Estimates, from a fitted model

# ML-estimated compression modulus [gigapascals]; ML-estimated heat of formation [eV per atom]; ML-estimated melting point [K]; ML-estimated Young's modulus [GPa]; ML-estimated volume per atom V₀ [Å³ per atom]
AlYSeO2 | 113 -3.1 1900 155 15.4
Er0.743Fe1.4Co2.6Sb12 | 91 -0.20 1100 134 22
Sc2Se3 (scandium(III) selenide) | 56 -1.9 1800 82 24
BiAg2Ce | 64 -0.51 1300 69 25
V2GdYbAs6O23 | 62 -2.1 1200 85 13.8
BaCa2Cl6 | 30.5 -2.8 1000 35.4 28
CuK2SO5 | 37.8 -1.8 1000 47.0 14.7
Re9Zn3As23 | 144 -0.19 1600 204 17.6